{"compound": "NpP₂BrO₈", "space_group": "P1̄, No. 2", "method": "ML-r2SCANh", "static dielectric constant": 9.1}
{"compound": "Ti₂Nb₃GaAg₄N₁₀", "space_group": "P1̄, No. 2", "method": "ML-r2SCAN", "static dielectric constant": 45.2}
{"compound": "Tl₂Ge₃S₂O₃", "space_group": "I222, No. 23", "method": "ML-HSEsol", "static dielectric constant": 19.5}
{"compound": "HoOF (holmium oxyfluoride)", "space_group": "P4/nmm, No. 129", "method": "ML-r2SCAN", "static dielectric constant": 14.8}
{"compound": "Mg3MnTe4", "space_group": "I-42m", "method": "ML-r2SCAN, with HSE06's ε∞", "static dielectric constant": 7.5}
{"compound": "Sr₃ScN₃", "space_group": "P6₃/m, No. 176", "method": "ML-r2SCAN", "static dielectric constant": 15.4}
{"compound": "RbFe(SO₄)₂", "space_group": "C2/m, No. 12", "method": "ML-r2SCAN+U and HSE06", "static dielectric constant": 7.8}
{"compound": "C₁₆H₁₈O₂", "space_group": "Imm2, No. 44", "method": "ML-r2SCAN", "static dielectric constant": 3.62}
{"compound": "Ca₄Sn₄Ge₃Te₁₁", "space_group": "Iba2, No. 45", "method": "ML-r2SCAN", "static dielectric constant": 121}
{"compound": "Ba₂Ga₂O₅", "space_group": "Ima2, No. 46", "method": "ML-HSE06", "static dielectric constant": 16.2}
{"compound": "Sr₆HoSc(GdO₃)₆", "space_group": "R3̄, No. 148", "method": "ML-r2SCAN", "static dielectric constant": 20.1}
{"compound": "CaFeF₆", "space_group": "R3̄, No. 148", "method": "ML-r2SCAN+U", "static dielectric constant": 6.37}
{"compound": "CrV2(PO4)3", "space_group": "P2/m", "method": "ML-r2SCAN+U and HSE06", "static dielectric constant": 8.3}
{"compound": "K₂TiO₂Se", "space_group": "Cmcm, No. 63", "method": "ML-r2SCAN", "static dielectric constant": 10.7}
{"compound": "AuC12F23", "space_group": "P1", "method": "ML-r2SCAN and HSE06", "static dielectric constant": 3.62}
{"compound": "Sr₃Hf₂Ti₆V₄O₂₅", "space_group": "C2/c, No. 15", "method": "ML-r2SCAN, with HSE06's ε∞", "static dielectric constant": 38.3}
{"compound": "Y₂WO₆ (yttrium oxytungstate)", "space_group": "P2₁2₁2₁, No. 19", "method": "ML-r2SCAN", "static dielectric constant": 19.2}
{"compound": "Na₃BiS₃", "space_group": "R3̄, No. 148", "method": "ML-r2SCAN", "static dielectric constant": 17.0}
{"compound": "H17C14NO8", "space_group": "Pnn2", "method": "ML-r2SCAN and r2SCAN+rVV10", "static dielectric constant": 3.94}
{"compound": "CdIn₄GeTe₄Se₄", "space_group": "I2₁2₁2₁, No. 24", "method": "ML-r2SCAN and r2SCAN+rVV10", "static dielectric constant": 15.3}
{"compound": "AlFe2Cu6Ag3Rh12O27", "space_group": "P2", "method": "ML-r2SCAN+U, with HSE06's ε∞", "static dielectric constant": 11.9}
{"compound": "Y3SbO3", "space_group": "C2/m", "method": "ML-r2SCAN", "static dielectric constant": 25.3}
{"compound": "Sc2In3FeGeO11", "space_group": "P-1", "method": "ML-r2SCAN+U and HSE06", "static dielectric constant": 17.1}
{"compound": "AgMgPS₄", "space_group": "Pna2₁, No. 33", "method": "ML-HSEsol", "static dielectric constant": 7.3}